Machine-learning estimates for materials that may not exist.

Crystal & Theory & Remark & Work of separation [J/m²] \\
\hline
two-layer Y3Te4 slab & ML-r2SCAN+rVV10 & this method failed a lab check & 0.286 \\
two-layer InSiTe3 slab & ML-r2SCAN+rVV10 & this method failed a lab check & 0.260 \\
two-layer BiAgP2Se6 slab & ML-r2SCAN+rVV10 & this method failed a lab check & 0.261 \\
two-layer Bi3Te4 slab & ML-r2SCAN+rVV10 & this method failed a lab check & 0.332 \\
Ti2Cl5 homobilayer (parent space group 15) & ML-r2SCAN+rVV10 & this method failed a lab check & 0.200 \\
bilayer BaGeF4 & ML-r2SCAN+rVV10 & this method failed a lab check & 0.304 \\
two-layer HfTe2 slab & ML-r2SCAN+rVV10 & this method failed a lab check & 0.310 \\
two-layer VBr2 slab & ML-r2SCAN+rVV10 & this method failed a lab check & 0.205 \\
two-layer BiTe2 slab & ML-r2SCAN+rVV10 & this method failed a lab check & 0.355 \\
two-layer TaBr2 slab & ML-r2SCAN+rVV10 & this method failed a lab check & 0.244 \\
CdCl2 homobilayer (parent space group 164) & ML-r2SCAN+rVV10 & this method failed a lab check & 0.181 \\
two-layer MoCoTeO6 slab & ML-r2SCAN+rVV10 & this method failed a lab check & 0.543 \\
two-layer PdTeS slab & ML-r2SCAN+rVV10 & this method failed a lab check & 0.546 \\
two-layer Ca2CuTe2Br2 slab & ML-r2SCAN+rVV10 & this method failed a lab check & 0.267 \\
two-layer Sb3Se4I slab & ML-r2SCAN+rVV10 & this method failed a lab check & 0.282 \\
bilayer Cr3Te4 & ML-r2SCAN+rVV10 & this method failed a lab check & 0.390 \\
two-layer InPbTe3 slab & ML-r2SCAN+rVV10 & this method failed a lab check & 0.355 \\
bilayer TaIrSe4 & ML-r2SCAN+rVV10 & this method failed a lab check & 0.340 \\
two-layer MnPS3 slab & ML-r2SCAN+rVV10 & this method failed a lab check & 0.247 \\
two-layer LaOI slab & ML-r2SCAN+rVV10 & this method failed a lab check & 0.257 \\
two-layer CsTc2H3O3 slab & ML-r2SCAN+rVV10 & this method failed a lab check & 0.433 \\
two-layer La2O5 slab & ML-r2SCAN+rVV10 & this method failed a lab check & 0.413 \\
two-layer CdAlBr4 slab & ML-r2SCAN+rVV10 & this method failed a lab check & 0.174 \\
two-layer PdS2 slab & ML-r2SCAN+rVV10 & this method failed a lab check & 0.400 \\